The following values are all machine-learning estimates of the named functional's results, rather than calculations or measurements. Some random noise has been added.

Turning to Ni at an interstitial site at the interface of SiGe (100) with an overlayer of HfGe (FeB type) (remark: an idealized interface), the surrogate DFT (r2SCAN) interface segregation energy (referenced to the dopant inside the semiconductor, negative if the best interface site attracts it) amounts to -1.9 eV.
[surrogate DFT (r2SCAN)] The best-site segregation energy (interface minus semiconductor interior) for Hf5Ge3 (Mn5Si3 type) on Si (100) with interstitial Zn at the interface (remark: an idealized interface) is -2.5 eV.
The best-site segregation energy that surrogate DFT (r2SCAN) assigns to the Zr_i defect sitting between the NbIr film and the Si (110) surface (remark: an idealized interface) is -3.0 eV.
For Au at an interstitial site at the interface between Zr5Ge3 (Mn5Si3 type) and Si (100) (remark: an idealized interface), the segregation energy (negative when the best interface site is more stable than a site inside the semiconductor) expected from surrogate DFT (r2SCAN) is -5.0 eV.
For substitutional Bi on the Si site where K (bcc) meets SiGe (110) (remark: an idealized interface), the surrogate DFT (r2SCAN) bulk-to-interface segregation energy is -1.1 eV.
The surrogate DFT (r2SCAN) result for the segregation energy per atom (most stable interface position minus a position inside the semiconductor) of the Pt2Si (ThH2 type)/Si (111) heterointerface hosting one Co atom in an interstitial position (remark: an idealized interface) is -1.80 eV.
Surrogate DFT (r2SCAN) | TiIr3 (relaxed from COD 1523588) on Si (100) with an extra Pt atom between lattice sites at the interface (remark: an idealized interface) | minimum segregation energy (interface minus semiconductor interior, at the most favourable site) | about -1.8 eV
Turning to the In-on-Si substitution placed at the Sc3Si5-on-Si (100) interface (remark: an idealized interface), the surrogate DFT (r2SCAN) segregation energy (energy change on moving the dopant from inside the semiconductor to its most stable interface site) amounts to about -1.6 eV.
The predicted energy of segregation (dopant at the optimal interface site minus dopant in the semiconductor) for the Al/Si (111) heterointerface hosting In at a site normally held by Si (remark: an idealized interface), using surrogate DFT (r2SCAN), is -1.34 eV.
Modelling Zr3Si2 (U3Si2 type) on Ge (110) with interstitial Au at the interface (remark: an idealized interface) with surrogate DFT (r2SCAN), one finds that the bulk-to-interface segregation energy is -1.88 eV.
